Ta(110)/B-terminated AlB2(0001) interface
functional: ML-r2SCAN+rVV10
remark: this method failed a lab check
work of separation W_sep: 5.7 J m⁻²

Ga(010)/Ta-terminated Ta2B(001) interface
functional: ML-r2SCAN+rVV10
remark: this method failed a lab check
work of separation W_sep: 3.6 J m⁻²

CuAu(101)/rock salt-type TaN(110) interface
functional: ML-r2SCAN+rVV10
remark: this method failed a lab check
work of separation W_sep: 3.1 J m⁻²

Au(111) on KBr(110) (rock salt structure)
functional: ML-r2SCAN+rVV10
remark: this method failed a lab check
work of separation W_sep: 0.4 J m⁻²

Rh(001) on Ni2Si(101) (Co2Si structure)
functional: ML-r2SCAN+rVV10
remark: this method failed a lab check
work of separation W_sep: 4.7 J m⁻²

Ag(001)/V-terminated V3Si(001) interface
functional: ML-r2SCAN+rVV10
remark: this method failed a lab check
work of separation W_sep: 2.6 J m⁻²

K(110)/Li2O(111) interface
functional: ML-r2SCAN+rVV10
remark: this method failed a lab check
work of separation W_sep: 0.2 J m⁻²

Tl(0001)/TiC(110) interface
functional: ML-r2SCAN+rVV10
remark: this method failed a lab check
work of separation W_sep: 1.9 J m⁻²

Au(001)/CoSi(110) interface
functional: ML-r2SCAN+rVV10
remark: this method failed a lab check
work of separation W_sep: 2.5 J m⁻²

TiN(001)/LaScO3(001) interface
functional: ML-r2SCAN+rVV10
remark: this method failed a lab check
work of separation W_sep: 1.3 J m⁻²

Sb(0001)/C-terminated MoC(0001) interface
functional: ML-r2SCAN+rVV10
remark: this method failed a lab check
work of separation W_sep: 1.8 J m⁻²

Ni(001)/MoSi2(001) interface
functional: ML-r2SCAN+rVV10
remark: this method failed a lab check
work of separation W_sep: 4.7 J m⁻²

Cu3Au(111)/LaScO3(100) interface
functional: ML-r2SCAN+rVV10
remark: this method failed a lab check
work of separation W_sep: 1.1 J m⁻²

Ag(111)/B-terminated ZrB2(0001) interface
functional: ML-r2SCAN+rVV10
remark: this method failed a lab check
work of separation W_sep: 2.9 J m⁻²

Ni(001) on CaF2(110) (fluorite structure)
functional: ML-r2SCAN+rVV10
remark: this method failed a lab check
work of separation W_sep: 0.7 J m⁻²

Na(110)/BeO(11−20) interface
functional: ML-r2SCAN+rVV10
remark: this method failed a lab check
work of separation W_sep: 0.3 J m⁻²

Pt(001) on Zr-ended CaZrO3(010) (orthorhombic perovskite structure)
functional: ML-r2SCAN+rVV10
remark: this method failed a lab check
work of separation W_sep: 1.7 J m⁻²

Ta(110) on Al-ended Nb2AlC(0001) (211 MAX structure)
functional: ML-r2SCAN+rVV10
remark: this method failed a lab check
work of separation W_sep: 4.3 J m⁻²

Re(0001)/C49-type TiSi2(111) interface
functional: ML-r2SCAN+rVV10
remark: this method failed a lab check
work of separation W_sep: 4.1 J m⁻²

Ni(001)/NbB(111) interface
functional: ML-r2SCAN+rVV10
remark: this method failed a lab check
work of separation W_sep: 4.8 J m⁻²

CuPd(110)/TiSi-terminated Ti5Si3(10−11) interface
functional: ML-r2SCAN+rVV10
remark: this method failed a lab check
work of separation W_sep: 3.8 J m⁻²

Pb(111)/Li2SiO3(100) interface
functional: ML-r2SCAN+rVV10
remark: this method failed a lab check
work of separation W_sep: 0.3 J m⁻²

Cu3Au(111)/CaMoO4(112) interface
functional: ML-r2SCAN+rVV10
remark: this method failed a lab check
work of separation W_sep: 0.6 J m⁻²

Bi(0001)/LaAlO3(10−10) interface
functional: ML-r2SCAN+rVV10
remark: this method failed a lab check
work of separation W_sep: 0.3 J m⁻²

Fe(110)/V-terminated V2AlC(0001) interface
functional: ML-r2SCAN+rVV10
remark: this method failed a lab check
work of separation W_sep: 5.3 J m⁻²

Pt(001)/Mo2C(110) interface
functional: ML-r2SCAN+rVV10
remark: this method failed a lab check
work of separation W_sep: 4.8 J m⁻²

Cr(110) on YOF(0001) (rhombohedral oxyfluoride structure)
functional: ML-r2SCAN+rVV10
remark: this method failed a lab check
work of separation W_sep: 0.6 J m⁻²

V(110)/Si-terminated La2SiO5(010) interface
functional: ML-r2SCAN+rVV10
remark: this method failed a lab check
work of separation W_sep: 1.7 J m⁻²

K(110)/Pb-terminated PbTiO3(100) interface
functional: ML-r2SCAN+rVV10
remark: this method failed a lab check
work of separation W_sep: 0.5 J m⁻²

Re(0001)/Mo-terminated Mo3Si(001) interface
functional: ML-r2SCAN+rVV10
remark: this method failed a lab check
work of separation W_sep: 4.5 J m⁻²

Ta(110)/MgTiO3(10−14) interface
functional: ML-r2SCAN+rVV10
remark: this method failed a lab check
work of separation W_sep: 2.0 J m⁻²

In(101)/Li2SiO3(100) interface
functional: ML-r2SCAN+rVV10
remark: this method failed a lab check
work of separation W_sep: 0.4 J m⁻²